formula & symmetry & case & functional & remark & (+1/0) CTL above the VBM [eV] \\
\hline
monoclinic Mn(N$_{3}$)$_{2}$ & P2$_{1}$/c & nitrogen vacancy (V$_{N}$) & ML-r²SCAN+rVV10 with HSE06 band edges & further charges may be stable & 1.61 \\
ZrSiS4 & F-43m & interstitial Si & ML-HSE06 & further charges may be stable & 1.68 \\
orthorhombic Sr$_{2}$ZnS$_{3}$ & Pnma & titanium-on-zinc substitution (Ti$_{Zn}$) & ML-HSE06 & further charges may be stable & 2.23 \\
FeIn3Al8Sb12 & P1 & Al vacancy & ML-r²SCAN+rVV10 with HSE06 band edges & further charges may be stable & 0.23 \\
monoclinic CaTe$_{4}$O$_{9}$ & C2 & oxygen interstitial (O$_{i}$) & ML-r²SCAN with HSE06 band edges & further charges may be stable & 1.05 \\
orthorhombic KNa$_{2}$BO$_{3}$ & Pmmn & magnesium-on-sodium substitution (Mg$_{Na}$) & ML-r²SCAN with HSE06 band edges & further charges may be stable & 4.59 \\
orthorhombic SrAgAsO$_{4}$ & Cmcm & sulfur-on-arsenic substitution (S$_{As}$) & ML-r²SCAN with HSE06 band edges & further charges may be stable & 3.00 \\
monoclinic Ba$_{2}$CaAl$_{2}$P$_{4}$ & C2/m & lanthanum-on-barium substitution (La$_{Ba}$) & ML-HSE06 & further charges may be stable & 0.98 \\
beta-SrNH & - & scandium-on-strontium substitution (Sc$_{Sr}$) & ML-r²SCAN with HSE06 band edges & further charges may be stable & 2.95 \\
tetragonal Zn$_{2}$GeSnP$_{4}$ & I$\bar{4}$ & copper-on-zinc substitution (Cu$_{Zn}$) & ML-HSE06 & further charges may be stable & 0.04 \\
CuBSe2 & Pna21 & Br on Se's site & ML-HSE06 & further charges may be stable & 1.35 \\
tetragonal CdGeP$_{2}$ & I$\bar{4}$2d & antisite cadmium on the phosphorus sublattice (Cd$_{P}$) & ML-r²SCAN+rVV10 with HSE06 band edges & further charges may be stable & 0.94 \\
tetragonal Ca$_{4}$Bi$_{2}$O & I4/mmm & fluorine-on-oxygen substitution (F$_{O}$) & ML-HSE06 & further charges may be stable & 1.39 \\
tetragonal Ge$_{2}$ZrHfO$_{6}$ & I4mm & oxygen vacancy (V$_{O}$) & ML-DD-RSH-CAM & further charges may be stable & 2.51 \\
orthorhombic In$_{2}$SnO$_{5}$ & Cmcm & zirconium-on-indium substitution (Zr$_{In}$) & ML-r²SCAN with HSE06 band edges & further charges may be stable & 2.85 \\
Ag7TaS6 & Pc & W on Ta's site & ML-r²SCAN with HSE06 band edges & further charges may be stable & 1.28 \\
MgNbTlCu2O8 & Cmm2 & O vacancy & ML-HSE06 & further charges may be stable & 1.35 \\
AgZn2GaSe4 & I-42m & Ga vacancy & ML-HSE06 & further charges may be stable & 0.53 \\
rhombohedral BS & R$\bar{3}$m & phosphorus-on-sulfur substitution (P$_{S}$) & ML-r²SCAN+rVV10 with HSE06 band edges & further charges may be stable & 0.04 \\
rhombohedral ScMoN$_{3}$ & R3c & molybdenum interstitial (Mo$_{i}$) & ML-r²SCAN with HSE06 band edges & further charges may be stable & 2.28 \\
tetragonal Ca$_{4}$Sb$_{2}$O & I4/mmm & antimony vacancy (V$_{Sb}$) & ML-HSE06 & further charges may be stable & 1.59 \\
monoclinic C$_{16}$H$_{14}$Cl$_{2}$O$_{3}$ & P2$_{1}$ & fluorine-on-chlorine substitution (F$_{Cl}$) & ML-HSE06 & further charges may be stable & 0.51 \\
Al9Lu3Sm2Sb12N2 & P-1, triclinic & antimony on the lutetium site & ML-r²SCAN with HSE06 band edges & further charges may be stable; 4f levels left out & 0.32 \\
Ca3(BO3)P & P63/mmc & O vacancy & ML-r²SCAN with HSE06 band edges & further charges may be stable & 1.20 \\
Sr3CaO4 & Cmmm & Tb on Ca's site & ML-r²SCAN with HSE06 band edges & further charges may be stable; 4f levels left out & 4.81 \\
Ta2Pd3Se8 & Pbam & N on Se's site & ML-DD-RSH-CAM & further charges may be stable & 0.16 \\
tetragonal GeS$_{2}$ & I$\bar{4}$2d & fluorine-on-sulfur substitution (F$_{S}$) & ML-r²SCAN with HSE06 band edges & further charges may be stable & 1.79 \\
tetragonal CdSiP$_{2}$ & I$\bar{4}$2d & phosphorus vacancy (V$_{P}$) & ML-DD-RSH-CAM & further charges may be stable & 0.86 \\
C6H8N4O6S2 & C2/c & S on C's site & ML-HSE06 & further charges may be stable & 0.91 \\
monoclinic AgCrZrS$_{4}$ & P2/m & antisite silver on the chromium sublattice (Ag$_{Cr}$) & ML-HSE06 & further charges may be stable & 0.04 \\
tetragonal Zn$_{2}$GaPN$_{4}$ & I$\bar{4}$ & europium-on-zinc substitution (Eu$_{Zn}$) & ML-r²SCAN with HSE06 band edges & further charges may be stable & 1.93 \\
cubic Gd$_{2}$Tm$_{2}$CrSi$_{2}$S$_{10}$ & Pm$\bar{3}$m & interstitial lithium atom (Li$_{i}$) & ML-r²SCAN+rVV10 with HSE06 band edges & further charges may be stable; 4f levels left out & 1.48 \\